{"compound": "Ti(0001)–α-MoB-structured WB(112) interface", "method": "ML-r²SCAN+rVV10", "remark": "this method failed a lab check", "work of separation [J/m²]": 5.19}
{"compound": "Sn(100)/1L GaS junction", "method": "ML-r²SCAN+rVV10", "unrelaxed work of separation [J/m²]": 0.30}
{"compound": "TiSb6Rh3Au2", "space_group": "R-3m", "method": "ML-r²SCAN", "estimated band gap [eV]": 0.00}
{"compound": "manganese rhodium arsenide MnRhAs", "space_group": "Pnma", "system": "(101) facet", "method": "ML-r²SCAN", "work function [eV]": 4.33}